Wherever a method is named below, the value is a machine-learned estimate of what it would give, not a calculation or measurement. Some random noise has been added.

Modelling ZnO (P63mc) with one Ni atom in an interstitial position sitting right next to a single As atom replacing O with ML-HSE06, one finds that the pair stabilization energy (energy saved by combining two neutral defects into a neutral complex) is about 2.11 eV.
When quartz-type GeO2 containing one Bi atom in place of a host O atom and substitutional La on the Ge site as nearest neighbours is treated with ML-HSE06, the neutral complex binding energy is 3.4 eV.
As for C substituting for P and B at an interstitial site in adjacent positions in the zinc-blende GaP lattice, the defect binding energy (pair and separate parts all uncharged, positive means bound) with ML-HSE06 comes out at 3.7 eV.
If ML-HSE06 is used for HfO2 (Pca21) containing the Si_O substitutional defect and substitutional Sc on the Hf site as nearest neighbours (remark: all defects neutral), the resulting defect-defect binding energy is about 1.6 eV.
ML-HSE06 | Pt at an interstitial site trapped at a vacancy on the Hf sublattice in Hf0.5Zr0.5O2 in hafnia's polar orthorhombic form, with Hf and Zr in alternate (001) planes | neutral-state binding energy | 10.5 eV
For a system consisting of In2O3 containing the As-on-In substitution and the Fe-on-In substitution as nearest neighbours, the ML-HSE06 pair binding strength (energy by which the neutral pair lies below its separate neutral constituents) is about -0.11 eV.
The value we adopt for the ML-HSE06 pair binding energy (neutral charge states, negative if unbound) of bulk 2H-WSe2 with Sb on the W sublattice sitting right next to the Mn_W substitutional defect is 0.70 eV.
Modelling the 1NN complex of Ta substituting for Zn with the Bi-on-O substitution in wurtzite ZnO with ML-HSE06, one finds that the neutral-state binding energy is 1.2 eV.
We report the ML-HSE06 pairwise binding energy for a defect pair in litharge-type SnO with one Ge atom in place of a host Sn atom next to one P atom in place of a host O atom (remark: all defects neutral) as about 0.3 eV.
This section concerns a defect pair in Si2N2O (Cmc21) with Li at an interstitial site next to an extra Co atom between lattice sites, whose binding energy (cost of moving the two defects far apart, all species neutral) in ML-HSE06 is 1.0 eV.
If you need the defect-pair binding energy for the nearest-neighbour configuration of an extra Ni atom between lattice sites and P substituting for La in hexagonal La2O3 (remark: all defects neutral), ML-HSE06 gives 1.8 eV.
For a system consisting of the first-neighbour pair formed by an extra Ti atom between lattice sites and the Mn_i defect in CdTe (F-43m), the ML-HSE06 defect-pair binding energy (all species neutral, positive for attraction) is 3.56 eV.
